Estimates for ideal, clean interfaces

## I4/mmm molybdenum disilicide (101) grown on Pm-3m VIr3 (111)
estimated r2SCAN+rVV10 results
work of separation: 4.55 J m-2

## Fm-3m AcH2(111) on I4/mmm NbGa3(101)
estimated r2SCAN+rVV10 results
work of separation: 2.03 J m-2

## Immm V3B4 (001) grown on I4/mmm titanium trialuminide (001)
estimated r2SCAN+rVV10 results
work of separation: 4.21 J m-2

## P-6m2 gallium selenide (0001) grown on Fddd BaAu2P4 (001)
estimated r2SCAN+rVV10 results
work of separation: 0.24 J m-2

## calcite-type magnesium carbonate (10−14) with a ruthenium aluminide (110) overlayer
estimated r2SCAN+rVV10 results
remark: this method failed a lab check: a work of adhesion's change between two substrates
work of separation: 0.56 J m-2

## P-6m2 WC(11-20) on Fm-3m PrH2(111)
estimated r2SCAN+rVV10 results
work of separation: 2.66 J m-2

## Fm-3m LaMg3 (111) grown on Fm-3m ceria (111)
estimated r2SCAN+rVV10 results
remark: this method failed a lab check: work of separation
work of separation: 2.06 J m-2

## Pm-3m HfIr3 (100) grown on F-43m gallium arsenide (110)
estimated r2SCAN+rVV10 results
remark: this method failed a lab check: work of separation
work of separation: 3.38 J m-2

## I-42d CuBS2 (110) grown on I-42d magnesium germanium arsenide (110)
estimated r2SCAN+rVV10 results
work of separation: 0.39 J m-2

## P-6m2 tungsten carbide (10-10) grown on F-43m cadmium selenide (100)
estimated r2SCAN+rVV10 results
remark: this method failed a lab check: work of separation
work of separation: 1.2 J m-2

## Fm-3m cobalt (100) grown on P4/mmm titanium aluminide (110)
estimated r2SCAN+rVV10 results
work of separation: 4.38 J m-2

## Fd-3m ScNi2 (100) grown on Pnma titanium monosilicide (210)
estimated r2SCAN+rVV10 results
work of separation: 3.44 J m-2

## tugarinovite-type tungsten dioxide (100) with a scandium (0001) overlayer
estimated r2SCAN+rVV10 results
remark: this method has passed no lab check, and failed one on pairs that react
work of separation: 3.31 J m-2

## Pm-3m TmIn3(100) on I4/mcm Zr2Ni(110)
estimated r2SCAN+rVV10 results
work of separation: 3.02 J m-2

## ruthenium diboride-type osmium diboride (110) with a cerium (001) overlayer
estimated r2SCAN+rVV10 results
remark: this method has passed no lab check, and failed one on pairs that react
work of separation: 3.9 J m-2

## Co2Si-type dinickel silicide (210) with a magnesium (0001) overlayer
estimated r2SCAN+rVV10 results
remark: this method has passed no lab check, and failed one on pairs that react
work of separation: 2.38 J m-2

## Fddd titanium disilicide (001) grown on F-43m boron arsenide (110)
estimated r2SCAN+rVV10 results
remark: this method failed a lab check: work of separation
work of separation: 2.08 J m-2

## P6/mmm titanium diboride (0001) grown on Pnnm iron diarsenide (001)
estimated r2SCAN+rVV10 results
remark: this method failed a lab check: work of separation
work of separation: 4.7 J m-2

## R-3m PtTe (0001) grown on P63/mmc Ti2GaC (0001)
estimated r2SCAN+rVV10 results
work of separation: 2.75 J m-2

## Pm-3m TiTc (100) grown on P-421m barium trisulfide (001)
estimated r2SCAN+rVV10 results
remark: this method failed a lab check: work of separation
work of separation: 3.5 J m-2

## P63/mmc TiSe(10-10) on Cmc21 K2Se3(010)
estimated r2SCAN+rVV10 results
remark: this method failed a lab check: work of separation
work of separation: 1.46 J m-2

## R-3m Ti5Al2C3(0001) on I4/mmm NbGa3(112)
estimated r2SCAN+rVV10 results
work of separation: 3.91 J m-2

## R-3m boron subphosphide (0001) grown on P21/m vanadium pentoxide (001)
estimated r2SCAN+rVV10 results
work of separation: 1.83 J m-2

## Fm-3m zirconium dodecaboride (100) grown on P4/mmm thallium tetrafluoroaluminate (001)
estimated r2SCAN+rVV10 results
remark: this method failed a lab check: work of separation
work of separation: 0.53 J m-2